ML-r2SCAN+rVV10 predicts that amorphous Ge–Ti–O (20.7 at.% Ge, 12.7 at.% Ti and 66.7 at.% O) (remark: a learned potential made the glass) has a formation energy E$_f$ of -2.3 eV atom⁻¹.
ML-r2SCAN+rVV10 gives amorphous Hf79Te12Zr6Pt3 oxide (remark: a learned potential made the glass) a formation energy E$_f$ of -3.4 eV atom⁻¹.
ML-r2SCAN+rVV10 predicts that amorphous In61Hf30Y9 oxide (remark: a learned potential made the glass) has a formation energy E$_f$ of -2.6 eV atom⁻¹.
ML-r2SCAN+rVV10 predicts that amorphous Ti–Hf–Al–Si–O (12.8 at.% Ti, 8.6 at.% Hf, 6.9 at.% Al, 6.2 at.% Si and 65.5 at.% O) (remark: a learned potential made the glass) has a formation energy E$_f$ of -3.3 eV atom⁻¹.
ML-r2SCAN+rVV10 predicts that amorphous Sn34Zn27Al24In15 oxide (remark: a learned potential made the glass) has a formation energy E$_f$ of -2.1 eV atom⁻¹.
ML-r2SCAN+rVV10 gives amorphous Nb–P–La–Lu–O (20.4 at.% Nb, 3.4 at.% P, 3.4 at.% La, 3.4 at.% Lu and 69.5 at.% O) (remark: a learned potential made the glass) a formation energy E$_f$ of -3.0 eV atom⁻¹.
ML-r2SCAN+rVV10 gives amorphous Zr–Y–La–O (26.7 at.% Zr, 6.6 at.% Y, 1.4 at.% La and 65.3 at.% O) (remark: a learned potential made the glass) a formation energy E$_f$ of -3.7 eV atom⁻¹.
ML-r2SCAN meta-GGA predicts that amorphous W62Co25Ni5B8 (remark: a learned potential made the glass) has a formation energy E$_f$ of 0.3 eV atom⁻¹.
ML-r2SCAN+rVV10 gives amorphous Si–Y–Al–O–N (24.7 at.% Si, 8 at.% Y, 5.3 at.% Al, 47.8 at.% O and 14.3 at.% N) (remark: a learned potential made the glass) a formation energy E$_f$ of -2.7 eV atom⁻¹.
ML-r2SCAN+rVV10 predicts that amorphous Mo50La50 oxide (remark: a learned potential made the glass) has a formation energy E$_f$ of -3.0 eV atom⁻¹.
ML-r2SCAN+rVV10 predicts that amorphous GaGeSe (atomic ratio Ga:Ge:Se = 44:19:37) (remark: a learned potential made the glass) has a formation energy E$_f$ of -0.3 eV atom⁻¹.
ML-r2SCAN+rVV10 predicts that amorphous Zr–Si–Ta–O (21.1 at.% Zr, 6.2 at.% Si, 5.2 at.% Ta and 67.5 at.% O) (remark: a learned potential made the glass) has a formation energy E$_f$ of -3.4 eV atom⁻¹.